Approximate values from a learned model for known or invented materials (not calculations):

crystal	functional	remark	static dielectric constant
melt-quenched amorphous As18Se27Te22Zr33	ML-r²SCAN	a learned potential made the glass	22